We used a machine-learned model to estimate what the named method would give for every value below; these are not calculations or measurements. Some random noise has been added.

System: Ir(111) deposited over titanium at 0.60 monolayer coverage on HfO₂(111) (baddeleyite type) (remark: this method failed a lab check: a work of adhesion's change between two substrates); functional: estimated r²SCAN+rVV10; relaxed interfacial work of separation: about 2.4 J/m^2.
The estimated r²SCAN+rVV10 prediction for the relaxed film-substrate work of separation of the Ta(110)/N-terminated ε-Fe2N-structured Ta₂N(1̄21̄1) junction incorporating 2.9e14 sulfur atoms per square centimetre (remark: this method has passed no lab check, and failed one on pairs that react) is about 3.11 J/m^2.
Density functional theory with estimated r²SCAN+rVV10 puts the work of separation after relaxation for Ru(0001) bonded to In₂O₃(0001) (corundum type) with fluorine at an areal density of 11.5 nm^-2 in between (remark: this method failed a lab check: a work of adhesion's change between two substrates) at 1.05 J/m^2.
The relaxed separation work (lower of the values for leaving the impurity on the film or on the substrate) that estimated r²SCAN+rVV10 assigns to the Re(0001)/TiO₂(101) (rutile type) stack with 9.0 atoms/nm² of aluminum between the layers (remark: this method failed a lab check: a work of adhesion's change between two substrates) is 1.7 J/m^2.
For a system consisting of Pt(001) in contact with O-terminated delafossite-structured PdCoO₂(0001) across an interface containing an amount of boron equivalent to 1 ML (remark: this method has passed no lab check, and failed one on pairs that react), the estimated r²SCAN+rVV10 work of separation after relaxation is about 4.8 J/m^2.
With estimated DFT (r2SCAN), the relaxed separation work for the Ru(0001)/ZrO₂(1̄11) (baddeleyite type) interface after the addition of 4.5 atoms of carbon per square nanometre (remark: not checked against measurements) is 0.8 J/m^2.
